Surrogate-model predictions

Q: What does surrogate HSE06 give for Ge substituting for Sn complexed with a H interstitial (Ge_Sn–H_i) in rutile SnO2?
A: The binding energy (positive if they attract) (between neutral defects) is 0.21 eV.

Task: estimate the ML-predicted HSE06 result for a N antisite on the B site complexed with a Cl interstitial (N_B–Cl_i) in h-BN.
Answer: binding energy (positive if they attract) (N_B(0) + Cl_i(+1) → N_B–Cl_i(+1)) 2.33 eV

Q: What does ML-estimated HSE06 give for Hf on La's site next to Zr on La's site in rhombohedral LaAlO3 (R-3c)?
A: The binding energy (positive if they attract) (Hf_La(0) + Zr_La(0) → Hf_La–Zr_La(0)) is 0.26 eV.

Q: What does ML-predicted HSE06 give for C substituting for O complexed with Se substituting for O (CO–SeO) in alpha-quartz SiO2?
A: The binding energy (positive if they attract) (C_O(+2) + Se_O(0) → C_O–Se_O(+2)) is 2.16 eV.

Task: estimate the estimated HSE06 result for Y substituting for Zn complexed with a Zn interstitial (Y_Zn–Zn_i) in wurtzite ZnO (No. 186).
Answer: binding energy (positive if they attract) (between neutral defects) -0.24 eV

Task: estimate the surrogate HSE06 result for Ba substituting for Hf complexed with P substituting for Hf (BaHf–PHf) in monoclinic HfO2 (remark: shallow levels aren't counted).
Answer: transition level above valence band (+1/-1) 1.57 eV

Task: estimate the ML-predicted HSE06 result for Ca substituting for La complexed with Ge substituting for La (CaLa–GeLa) in hexagonal La2O3 (No. 164) (remark: shallow levels aren't counted).
Answer: transition level above valence band (0/-2) 3.51 eV

Task: estimate the surrogate HSE06 result for a Be interstitial complexed with a Ni interstitial (Be_i–Ni_i) in cubic diamond (C) (remark: shallow levels aren't counted).
Answer: transition level below conduction band (0/-1) 0.57 eV

Task: estimate the estimated HSE06 result for Ba on Si's site next to In on Si's site in diamond cubic Si (Fd-3m).
Answer: binding energy (positive if they attract) (Ba_Si(0) + In_Si(-1) → Ba_Si–In_Si(-1)) 1.1 eV

Q: What does surrogate HSE06 give for Mg on Ti's site next to P on O's site in tetragonal SrTiO3 (I4/mcm) (remark: shallow levels aren't counted)?
A: The transition level above valence band (+5/+3) is 1.16 eV.

Task: estimate the ML-HSE06 result for F on O's site next to Re on Zr's site in monoclinic ZrO2 (P21/c).
Answer: binding energy (positive if they attract) (Fermi level at the conduction band's bottom) 0.41 eV

Task: estimate the estimated HSE06 result for Se on P's site next to Ta on In's site in zinc-blende InP (F-43m).
Answer: binding energy (positive if they attract) (between neutral defects) 0.3 eV